As4Zn (space group P4_12_12, tetragonal) | ML-DFT-r2SCAN | h⁺ polaron eff. mass: 0.62 mₑ
Te3Y2 (space group P2_1/m, monoclinic) | ML-DFT-r2SCAN | h⁺ polaron eff. mass: 0.55 mₑ
N3ScSiSr (space group P2_1, monoclinic) | ML-DFT-r2SCAN | h⁺ polaron eff. mass: 2.82 mₑ
NaPZn (space group P6_3/mmc, hexagonal) | ML-DFT-r2SCAN | h⁺ polaron eff. mass: 0.54 mₑ
Hf3Zr8In4SiN20 (space group P-1) | ML-DFT-r2SCAN | h⁺ polaron eff. mass: 1.29 mₑ
As2Ga2O17WY4 (space group P2_1/c, monoclinic) | ML-DFT-r2SCAN | h⁺ polaron eff. mass: 16.9 mₑ
LiAlGe (space group F-43m) | ML-DFT-r2SCAN | h⁺ polaron eff. mass: 0.285 mₑ
InSSe (space group P21/c) | ML-r²SCAN+rVV10 and r²SCAN | h⁺ polaron eff. mass: 1.52 mₑ
Mg4Be7CdHg4Te16 (space group I-42m) | ML-r²SCAN+rVV10 and r²SCAN | h⁺ polaron eff. mass: 0.56 mₑ
Cd4SeTe3 (space group Pmm2, orthorhombic) | ML-r²SCAN+rVV10 and r²SCAN | h⁺ polaron eff. mass: 0.44 mₑ
N9ScW3Y2 (space group P-1, triclinic) | ML-DFT-r2SCAN | h⁺ polaron eff. mass: 2.32 mₑ
N2O3Ti3 (space group Cmc2_1, orthorhombic) | ML-DFT-r2SCAN | h⁺ polaron eff. mass: 1.93 mₑ
Ca2MgSn3Te6 (space group C2/m, monoclinic) | ML-DFT-r2SCAN | h⁺ polaron eff. mass: 0.262 mₑ
FNbO7Ta2 (space group Cmmm, orthorhombic) | ML-DFT-r2SCAN | h⁺ polaron eff. mass: 4.6 mₑ
antiperovskite Mg3NSb | ML-r²SCAN+rVV10 and r²SCAN | h⁺ polaron eff. mass: 0.38 mₑ
Hf7O32Zn16Zr (space group C2/m, monoclinic) | ML-DFT-r2SCAN | h⁺ polaron eff. mass: 5.9 mₑ
Bi2S4Zn (space group C2/m, monoclinic) | ML-r²SCAN+rVV10 and r²SCAN | h⁺ polaron eff. mass: 1.01 mₑ
InAl7N8 (space group Cm) | ML-DFT-r2SCAN | h⁺ polaron eff. mass: 2.94 mₑ
Al9La7Mg3Se27 (space group I-4, tetragonal) | ML-r²SCAN+rVV10 and r²SCAN | h⁺ polaron eff. mass: 2.24 mₑ
Ag3Ga2InSe6 (space group I-4, tetragonal) | ML-DFT-r2SCAN | h⁺ polaron eff. mass: 0.39 mₑ
MnTe3Zn2 (space group Cc, monoclinic) | ML-r²SCAN+rVV10 and r²SCAN | h⁺ polaron eff. mass: 0.70 mₑ
CsPrS2 (space group R-3m, rhombohedral) | ML-r²SCAN+rVV10 and r²SCAN | h⁺ polaron eff. mass: 1.66 mₑ
Al2CuLiTe4 (space group I-4, tetragonal) | ML-r²SCAN+rVV10 and r²SCAN | h⁺ polaron eff. mass: 0.67 mₑ
OSe3Sr4 (space group R-3m, rhombohedral) | ML-r²SCAN+rVV10 and r²SCAN | h⁺ polaron eff. mass: 1.48 mₑ
AsP3Sn2Zn2 (space group C2, monoclinic) | ML-r²SCAN+rVV10 and r²SCAN | h⁺ polaron eff. mass: 0.260 mₑ
S39Si10Sn10 (space group P1, triclinic) | ML-r²SCAN+rVV10 and r²SCAN | h⁺ polaron eff. mass: 3.62 mₑ
antifluorite Be2C | ML-DFT-r2SCAN | h⁺ polaron eff. mass: 0.54 mₑ
BaBr9Re (space group P2_1/c, monoclinic) | ML-DFT-r2SCAN | h⁺ polaron eff. mass: 3.38 mₑ
BaGeLi2S2Te2 (space group Cc, monoclinic) | ML-r²SCAN+rVV10 and r²SCAN | h⁺ polaron eff. mass: 0.92 mₑ
Ga2Te3 (space group Cc, monoclinic) | ML-r²SCAN+rVV10 and r²SCAN | h⁺ polaron eff. mass: 0.42 mₑ
Ag2BaGeS2Te2 (space group C2, monoclinic) | ML-r²SCAN+rVV10 and r²SCAN | h⁺ polaron eff. mass: 0.44 mₑ
CdClI4 (space group I-4, tetragonal) | ML-r²SCAN+rVV10 and r²SCAN | h⁺ polaron eff. mass: 4.3 mₑ